Estimates for ideal, clean interfaces

## TiAl(101)–TiB(210) (FeB structure) interface
estimated r2SCAN+rVV10 results
remark: this method has passed no lab check, and failed one on pairs that react
work of separation: 4.02 J/m2